Estimated by a model fitted to DFT

film of hexagonal BN(0001) on orthorhombic SiS2(100) by estimated r²SCAN+rVV10 => work of separation 0.2 J/m2
film of monoclinic Ni3Sn4(001) on cubic Cr(100) by estimated r²SCAN+rVV10 => work of separation 3.5 J/m2
I4/m Nb21S8(110) on P63/mmc Er(10-10) by estimated r²SCAN+rVV10 => work of separation 3.1 J/m2
film of cubic Nb(110) on orthorhombic TlF(100) by estimated r²SCAN+rVV10 (remark: this method failed a lab check: work of separation) => work of separation 0.7 J/m2